Surrogate-model predictions

ZrS(001) grown on Ta4N5(001) / ML-predicted r²SCAN+rVV10 / work of separation 1.21 J/m²
Cu(111) grown on TiW(100) [bcc (100)] / ML-predicted r²SCAN+rVV10 / work of separation 3.37 J/m²
P63/mmc ZrNi3(0001) on P42/nmc HfO2(100) / ML-predicted r²SCAN+rVV10 (remark: this method failed a lab check: work of separation) / work of separation 1.67 J/m²
Fm-3m Co(100) on Pm-3n Mo3Si(100) / ML-predicted r²SCAN+rVV10 / work of separation 4.9 J/m²
Pd3Sn(111) grown on AcH2(111) / ML-predicted r²SCAN+rVV10 / work of separation 2.22 J/m²
ScSb(100) grown on Ca3WO6(001) / ML-predicted r²SCAN+rVV10 (remark: this method failed a lab check: work of separation) / work of separation 1.08 J/m²
orthorhombic CsPbBr3(010) grown on PrN(100) / ML-predicted r²SCAN+rVV10 / work of separation 0.6 J/m²
Pd3Sn(100) grown on In(110) / ML-predicted r²SCAN+rVV10 / work of separation 3.11 J/m²
AlGa3N4(010) [wurtzite (11-20)] grown on MnTiO3(01-12) / ML-predicted r²SCAN+rVV10 / work of separation 2.64 J/m²
La3TaO7(110) grown on InSe(0001) [P6_3/mmc] / ML-predicted r²SCAN+rVV10 / work of separation 0.33 J/m²
film of Al(111) on Ti2N(101) / ML-predicted r²SCAN+rVV10 (remark: this method has passed no lab check, and failed one on pairs that react) / work of separation 2.67 J/m²
LiNbO2(0001) grown on BaTiF6(01-12) / ML-predicted r²SCAN+rVV10 / work of separation 0.71 J/m²
Bi4Se3(0001) grown on BaMoO4(101) / ML-predicted r²SCAN+rVV10 (remark: this method failed a lab check: work of separation) / work of separation 0.28 J/m²
AlAs(110) grown on Ca3SnO(110) / ML-predicted r²SCAN+rVV10 / work of separation 0.84 J/m²
I4/mmm MoSi2(001) on Pnma ThSe2(100) / ML-predicted r²SCAN+rVV10 (remark: this method failed a lab check: work of separation) / work of separation 0.94 J/m²
CuAlTe2(001) grown on PrOI(001) / ML-predicted r²SCAN+rVV10 / work of separation 0.23 J/m²
TaTe4(100) grown on Cr(100) / ML-predicted r²SCAN+rVV10 / work of separation 1.72 J/m²
Al(100) grown on Nb5Se4(110) / ML-predicted r²SCAN+rVV10 / work of separation 1.32 J/m²
CuTe(001) grown on NbSb2(10-1) / ML-predicted r²SCAN+rVV10 / work of separation 0.32 J/m²
Sm(0001) grown on BaSiO3(001) / ML-predicted r²SCAN+rVV10 (remark: this method failed a lab check: work of separation) / work of separation 0.94 J/m²
P3121 BeF2(10-10) on P21/c HfO2(10-1) / ML-predicted r²SCAN+rVV10 / work of separation 1.79 J/m²
ZrGe(110) grown on NdPdBi(110) / ML-predicted r²SCAN+rVV10 (remark: this method failed a lab check: work of separation) / work of separation 1.77 J/m²
Y5Ge3(10-10) grown on Ni3P(110) / ML-predicted r²SCAN+rVV10 / work of separation 2.81 J/m²
Ba2ZrS4(001) grown on K2PdCl6(111) / ML-predicted r²SCAN+rVV10 / work of separation 0.54 J/m²
film of Pb(111) on Re-ended ReB2(0001) / ML-predicted r²SCAN+rVV10 (remark: this method has passed no lab check, and failed one on pairs that react) / work of separation 2.55 J/m²
FeNi3(111) grown on ZnTe(111)A / ML-predicted r²SCAN+rVV10 (remark: this method failed a lab check: work of separation) / work of separation 1.63 J/m²
Fm-3m SrO(100) on I-4 ZnIn2Se4(001) / ML-predicted r²SCAN+rVV10 / work of separation 0.78 J/m²
I4/mcm Ni2B(110) on Fm-3m Pt(100) / ML-predicted r²SCAN+rVV10 / work of separation 4.35 J/m²
HfW2(110) grown on Ni2Si(100) / ML-predicted r²SCAN+rVV10 / work of separation 5.25 J/m²
LuIr2(110) grown on Tm(0001) / ML-predicted r²SCAN+rVV10 / work of separation 4.47 J/m²
Pbcn Rh2S3(001) on Fddd Sc2Te3(001) / ML-predicted r²SCAN+rVV10 / work of separation 1.04 J/m²
RbCl(100) grown on CaWO4(001) / ML-predicted r²SCAN+rVV10 / work of separation 0.31 J/m²